Note: every value here is a machine-learned estimate of the named method's result; none was calculated or measured. Some random noise has been added.

According to surrogate HSE06, the attachment energy (one extra neutral interstitial joining a neutral cluster, positive if bound) for an interstitial Ni atom trapped by the vacancy-centred Zn4V cluster in germanium equals 0.9 eV.
Within surrogate HSE06, the pair binding energy for a single Ru interstitial with Y occupying one Ge site as its nearest neighbour in SiGe (F-43m) (remark: all defects neutral) comes to 2.96 eV.
The value we adopt for the surrogate HSE06 pair stabilization energy (energy saved by combining two neutral defects into a neutral complex) of a pair of adjacent defects in germanium comprising one Ni atom in an interstitial position and Na on the Ge sublattice is about 3.1 eV.
Surrogate HSE06 | the 1NN complex of a single Ta interstitial with a single Nb interstitial in Si | defect binding energy (pair and separate parts all uncharged, positive means bound) | 1.08 eV
Our surrogate HSE06 estimate of the pair dissociation energy (energy needed to split the neutral pair into isolated neutral defects) for the 1NN complex of Fe at an interstitial site with the Nb_i defect in Ge (Fd-3m) is 1.91 eV.
Question: For the Al2Se2V complex in silicon (remark: all defects neutral), what is the cumulative binding energy in surrogate HSE06? Answer: 6.94 eV.
Here the binding energy (energy released when two neutral defects form a neutral pair) for an interstitial H atom directly beside the Sr-on-Ge substitution in germanium is given by surrogate HSE06 as about 2.04 eV.
Note on one Pt atom in an interstitial position in the first coordination shell of Mg on a host lattice site in Ge: pair binding energy (energy of the isolated neutral defects minus that of the neutral pair) with surrogate HSE06 is about 1.87 eV.
Surrogate HSE06 puts the interstitial trapping energy for the defect in silicon made by adding N at an interstitial site to a single Mg4V defect (remark: all defects neutral) at about 3.2 eV.
For the Hf_i defect attached to a vacancy decorated with four Zn on adjacent substitutional sites in germanium (remark: all defects neutral), the incremental interstitial binding energy expected from surrogate HSE06 is 1.9 eV.
